Machine-learning estimates, not calculations

With ML-estimated HSE06, we obtain for the Ca-Sr pair (CaHf–SrZr) in monoclinic ordered Hf₀.₅Zr₀.₅O₂ (space group Pc, no. 7) (ordered alloy) (remark: shallow levels aren't counted) a transition level ε(2-/4-) measured from the VBM of 1.76 eV.
Calculations on the As-Li pair (As_O–Liᵢ) in monoclinic gallium(III) oxide with surrogate HSE06 yield a complex binding energy (energy cost of separating the pair) for As_O³⁺ + Liᵢ⁺ -> (As_O–Liᵢ)⁴⁺ of -0.73 eV.
With ML-predicted HSE06, we obtain for the O-Sb pair (OS–SbMo) in 2H-molybdenum disulphide a complex binding energy (energy cost of separating the pair) for neutral pair from neutral constituents of 0.22 eV.
Calculations on diffusion of Hf-site Ba via Hf vacancies in monoclinic hafnia (charge state -6) with estimated r²SCAN yield a migration barrier of 3.18 eV.